Estimates from a network trained on simulations for known or invented materials:

Q: What does ML-HSE06 hybrid DFT give for Y₂La₄O₉ (P2₁/c)?
A: The electronic part of the relative permittivity (ε_el) is 3.86.

Q: What does an ML model of a learned potential give for melt-quenched amorphous magnesium silicon oxynitride (Mg₀.₅₅Si₀.₄₅O₀.₇₂₅N₀.₄₈₃)?
A: The density is 2.83 g cm⁻³.

Q: What does ML-HSE06 hybrid DFT give for the (101̄0) face of hexagonal PrO₃H₃ (from the bulk band edges) (remark: 4f levels left out)?
A: The valence band maximum below the vacuum level is 6.47 eV.

Task: estimate the ML-r2SCAN+rVV10 with HSE06 band edges result for monolayer GeSe in contact with Rh (110) (remark: this method failed a lab check).
Answer: Schottky barrier Φ_n 0.88 eV